Li2PbSiO4 (space group I-42m, no. 121) by ML-hybrid DFT (HSE06) → high-frequency dielectric constant ε∞ 3.83